Surrogate-model predictions

{"compound": "diamond-cubic Ge", "space_group": "Fd-3m", "system": "nitrogen interstitial beside sulfur replacing a germanium atom", "method": "ML-HSE06", "remark": "shallow levels aren't counted", "transition level above valence band (+1/0) [eV]": 0.54}
{"compound": "beta-Ga2O3", "system": "phosphorus atom occupying an oxygen site paired with a Zn_Ga substitution", "method": "estimated HSE06", "remark": "shallow levels aren't counted", "transition level above valence band (+6/+4) [eV]": 1.19}